Estimates, from a fitted model

Table. ML-estimated smallest direct gap [eV].
K$_{2}$LiCrGaP$_{4}$ = 1.41
Ba4O3 = 1.01
Rb$_{3}$Bi$_{2}$F$_{9}$ (Pnma, no. 62) = 6.18
ordered NaInTe$_{1.5}$Se$_{0.5}$ = 1.71
MgAs$_{2}$O$_{6}$ = 5.89
LaTa$_{9}$N$_{16}$ = 1.66
Ca$_{0.4}$Mg$_{0.6}$O = 7.06
ZnAl$_{1.28}$Ga$_{0.72}$O$_{4}$ = 6.07